Machine-learned estimates follow: all values approximate what the named method would give, and none is a calculation or measurement. Some random noise has been added.

We report the ML-HSE binding energy of the complex (neutral defects, positive means attraction) for Zn at an interstitial site neighboring a substitutional Ca impurity (Zn_i–Ca_Ge) in germanium as 2.5 eV.
In this work, the binding energy of the complex (positive if bound) for neutral defects for arsenic replacing silicon paired with tungsten replacing silicon in hafnium orthosilicate (I41/amd, No. 141) at the ML-HSE level is 3.96 eV.
In the ML-r2SCAN+rVV10 description of the In(101)/Ta-terminated tungsten carbide-type TaN(0001) boundary decorated with 1.29 ML of N (remark: this method has passed no lab check, and failed one on pairs that react), the work of separation after relaxation is 1.5 J m⁻².
According to ML-HSE, the association energy (isolated defects minus complex) for neutral pair from neutral constituents for the (S_{i} + N_{i}) complex in cubic cadmium(II) telluride equals about 2.0 eV.
Density functional theory with ML-r²SCAN puts the relaxed film-substrate work of separation for Sb(0001) on Ni2Si(100) with 8.5 atoms/nm² of N where the two meet (remark: not checked against measurements) at 0.21 J m⁻².
For Ag(111) on B-terminated HfB2(0001) with a sheet density of 5.0e14 H atoms per cm² trapped beneath the film (remark: this method has passed no lab check, and failed one on pairs that react), the relaxed interfacial work of separation at the ML-r2SCAN+rVV10 level of theory is 2.1 J m⁻².
For W on In's site next to interstitial Ru in bixbyite In2O3 (Ia-3), the binding energy Eb for neutral pair from neutral constituents (energy released on pairing) at the ML-HSE level of theory is -0.4 eV.
For the segregation energy (dopant energy at the best interface site minus that inside the semiconductor) for the Ni2Ge (Co2Si type)/Si(110) heterointerface hosting S at an interstitial site (remark: an idealized interface), the ML-r²SCAN value is -2.1 eV.
